Machine-learning estimates, not calculations

Within ML-predicted r²SCAN+rVV10, the Bi2Ru2O7(100) [Fd-3m]/Nb2Se3(10-1) [P21/m] interface is found to have a work of separation W_sep of 0.93 J m⁻².
the Mo(111) [Im-3m]/Ti(10-10) [P63/mmc] interface was studied in ML-predicted r²SCAN+rVV10, where its work of separation W_sep equals 5.4 J m⁻².